Output of a DFT surrogate for known or invented materials (not simulated directly)

ML-r2SCAN run on SrTi₂As₃Pd₁₆W₂ (space group P3̄c1) finished: cohesive energy including spin-orbit coupling = 4.6 eV/atom
ML-r2SCAN run on Rb₂Po(PO₄)₂ (space group P3̄) finished: cohesive energy including spin-orbit coupling = 4.6 eV/atom
ML-r2SCAN run on YGaFeSi₄Pt₉ (space group Pm) finished: cohesive energy including spin-orbit coupling = 5.6 eV/atom
ML-r2SCAN+rVV10 run on Mg₃KSb₂ (space group C2/m) finished: cohesive energy including spin-orbit coupling = 2.4 eV/atom
ML-r2SCAN run on Sr₂SbAu₃Al₄ (space group P4̄m2) finished: cohesive energy including spin-orbit coupling = 3.8 eV/atom
ML-r2SCAN run on Na₂ZnOF₂ (space group Cmc2₁) finished: cohesive energy including spin-orbit coupling = 3.7 eV/atom
ML-r2SCAN+rVV10 run on La2SnSe5 (space group Pbam) finished: cohesive energy including spin-orbit coupling = 4.8 eV/atom
ML-r2SCAN run on Li5Mg3Al2Co2Ge3 (space group P63/mmc) finished: cohesive energy including spin-orbit coupling = 3.0 eV/atom